Surrogate-model predictions

Fm-3m Cu(100) on R-3m CuRhO2(10-14) by ML-r²SCAN+rVV10 (remark: this method failed a lab check: work of separation) => work of separation 2.28 J/m²
film of gold (111) on chromium triiodide (0001) by ML-r²SCAN+rVV10 (remark: this method failed a lab check: work of separation) => work of separation 0.47 J/m²
Pnma CaZrO3(100) on Pbam Bi2Al4O9(010) by ML-r²SCAN+rVV10 => work of separation 0.65 J/m²
film of nickel monoaluminide (110) on copper aluminum ditelluride (110) by ML-r²SCAN+rVV10 (remark: this method failed a lab check: work of separation) => work of separation 1.12 J/m²
film of titanium trialuminide (001) on BaPd (010) by ML-r²SCAN+rVV10 => work of separation 1.34 J/m²
I4/m Hf5Te4(100) on Fd-3m YPt2(110) by ML-r²SCAN+rVV10 => work of separation 1.48 J/m²
film of TaNi<sub>3</sub> (100) on cubic boron nitride (111)B by ML-r²SCAN+rVV10 (remark: this method failed a lab check: work of separation) => work of separation 3.48 J/m²
I4/mcm Ta5Si3(110) on I4/mmm NbPd3(112) by ML-r²SCAN+rVV10 => work of separation 4.16 J/m²
film of hexagonal carbon (0001) on dirhodium phosphide (111) by ML-r²SCAN+rVV10 => work of separation 0.61 J/m²
film of ZrRh<sub>3</sub> (110) on tantalum nitride (10-11) (P-62m) by ML-r²SCAN+rVV10 => work of separation 3.79 J/m²
film of MgPd (110) on Ta<sub>5</sub>N<sub>6</sub> (0001) by ML-r²SCAN+rVV10 => work of separation 2.67 J/m²
film of Ru<sub>7</sub>B<sub>3</sub> (0001) on LaCu<sub>2</sub> (0001) by ML-r²SCAN+rVV10 => work of separation 3.84 J/m²
film of NdZn (111) on tantalum diboride (10-11) by ML-r²SCAN+rVV10 => work of separation 2.63 J/m²
Fm-3m Pt(100) on Fd-3m Ge(100) by ML-r²SCAN+rVV10 (remark: this method failed a lab check: work of separation) => work of separation 4.37 J/m²
CoAl(110) on N-ended Ti3AlN(111) (antiperovskite structure) by ML-r²SCAN+rVV10 (remark: this method has passed no lab check, and failed one on pairs that react) => work of separation 3.22 J/m²
film of potassium tetrachloroplatinate (001) on lead telluride (100) by ML-r²SCAN+rVV10 => work of separation 0.2 J/m²
film of scandium trialuminide (110) on lead fluoride (110) by ML-r²SCAN+rVV10 (remark: this method failed a lab check: work of separation) => work of separation 1.65 J/m²
film of copper diselenide (001) on Te<sub>3</sub>SeO<sub>8</sub> (001) by ML-r²SCAN+rVV10 (remark: this method failed a lab check: work of separation) => work of separation 0.36 J/m²
film of SRO (100) on cadmium oxide (100) by ML-r²SCAN+rVV10 (remark: this method failed a lab check: work of separation) => work of separation 1.2 J/m²
film of scandium monosulfide (100) on copper (111) by ML-r²SCAN+rVV10 => work of separation 1.62 J/m²
rhodium (001) on Sr-terminated strontium hafnate (101) by ML-r²SCAN+rVV10 (remark: this method failed a lab check: a work of adhesion's change between two substrates) => work of separation 1.33 J/m²
Fm-3m Co2MnGe(100) on I4/mmm Ba2ZnN2(101) by ML-r²SCAN+rVV10 (remark: this method failed a lab check: work of separation) => work of separation 1.12 J/m²
P42/mmc PtS(101) on R-3c LaAlO3(01-12) by ML-r²SCAN+rVV10 => work of separation 0.88 J/m²
Pm-3m TmIn3(100) on Pm-3m YZn(110) by ML-r²SCAN+rVV10 => work of separation 2.14 J/m²